Within ML-DFT (r2SCAN), MgNiSeS (No. 70) is found to have a static relative permittivity of 16.0.

NaCl·2H₂O (No. 14) was studied in ML-r²SCAN and r²SCAN+rVV10, where its static relative permittivity equals 4.52.

Within ML-r²SCANh, BeZnSi₂P₄ (No. 82) is found to have a static relative permittivity of 10.1.

Na2NiTiO4 (P2/m) was studied in ML-r²SCANh, where its static relative permittivity equals 23.9.

Lu₂TiO₅ (No. 63) was studied in ML-r²SCAN0, where its static relative permittivity equals 15.4.

Ca₄As₂S (No. 122) was studied in ML-DFT (r2SCAN), where its static relative permittivity equals 19.0.

Within ML-hybrid DFT (HSE06), thorium disulfide (ThS₂) (No. 225) is found to have a static relative permittivity of 20.2.

defect chalcopyrite HgAl₂Te₄ was studied in ML-r²SCANh, where its static relative permittivity equals 11.4.

cadmium germanium arsenide (CdGeAs₂) (No. 122) was studied in ML-r²SCANh, where its static relative permittivity equals 15.8.

LiMnO₃ (No. 56) was studied in ML-r²SCANh, where its static relative permittivity equals 15.2.

Tm₆Zn₃B₄S₁₈ (No. 62) was studied in ML-DFT (r2SCAN), where its static relative permittivity equals 12.8.

Within ML-DFT (r2SCAN), TiSn₂O₆ (No. 136) is found to have a static relative permittivity of 21.8.

Mg15Nb14O50 (P21212) was studied in ML-DFT (r2SCAN), where its static relative permittivity equals 19.9.

GaNi2AgCl2F6 (Cmmm) was studied in ML-r²SCAN+U and HSE06, where its static relative permittivity equals 6.27.

Within ML-DFT (r2SCAN), ordered ZnGa₂Se₂.₅S₁.₅ (No. 8) is found to have a static relative permittivity of 9.8.

strontium pyrotantalate (Sr₂Ta₂O₇) (No. 227) was studied in ML-DFT (r2SCAN), where its static relative permittivity equals 87.